At the ML-r²SCAN level, Zr3Fe2Be (No. 123) shows a shear modulus of 48.9 GPa.
According to ML-r²SCAN, MnTi9As12 (No. 12) has a shear modulus of 64 GPa.
According to ML-r²SCAN, YPdP (No. 43) has a shear modulus of 50 GPa.
According to ML-r²SCAN+rVV10, Zn2TiTe4 (No. 82) has a shear modulus of 16.4 GPa.